Ca2Y4Ag2SnTe10 [P21/m]; ML-r2SCAN+rVV10; A_U: 0.68
monoclinic PtY6Te3Se2 [C2/m, #12]; ML-r2SCAN+rVV10; A_U: 1.01